At the ML-r²SCAN level, a (20-1)-oriented Ga2GePt8 surface in #12 shows a vacuum work function of 5.15 eV.

At the ML-RPBE level, the (210) surface of TiCoSb in Pnma shows a ΔE_N (RPBE) of -0.76 eV.

According to ML-r²SCAN, AlN3OSi2 in #11 has a valence-band hole effective mass of 1.63 m₀.

According to ML-r²SCAN, amorphous HfAlBaOxNy (Hf:Al:Ba = 62:32:6, O:N = 51:49) (remark: a learned potential made the glass) has a static dielectric constant of 18.6.